Output of a DFT surrogate for known or invented materials (not calculations).

Task: estimate the ML-r2SCAN result for a film of Pd$_{2}$As on GaN(0001).
Answer: interface energy 1.4 J/m²

Task: estimate the ML-r2SCAN result for a film of ScPd$_{3}$ on InP(110).
Answer: interface energy 0.2 J/m²

Q: What does ML-r2SCAN give for a film of Ti$_{3}$AlC$_{2}$ on 3C-SiC(001)?
A: The interface energy is -0.1 J/m².

Q: What does ML-r2SCAN give for a film of NiAs on BP(110)?
A: The interface energy is 1.6 J/m².